crystal	symmetry	method	vibrational free energy at 50 K [meV atom⁻¹]
Ba5Nb3O12F	P6_3/m, #176	ML-r²SCAN	54.3
HoMoO4I	C2/m	ML-r²SCAN	57.6
PdGa2	Fm-3m, #225	ML-r²SCAN	23.3
AlB2-type terbium diboride	-	ML-r²SCAN	72.0
Ba3OSe2	Pmc2_1, #26	ML-r2SCAN+rVV10	21.4
LuSnBiSe5	P21/c	ML-r2SCAN+rVV10	21.2
Cu5Si3	C2/m	ML-r²SCAN	36.6
KRbC2O2F6	P1, #1	ML-r²SCAN	79.5
AgAlSi3O8	P-1, #2	ML-r²SCAN	93.4
KRb2CrRh2S6	P6_3/mmc, #194	ML-r²SCAN	36.6
Co5Au10Br16Cl24	Fmmm, #69	ML-r²SCAN	25.8
Rb4MgCd3Sb4	P213	ML-r2SCAN+rVV10	14.8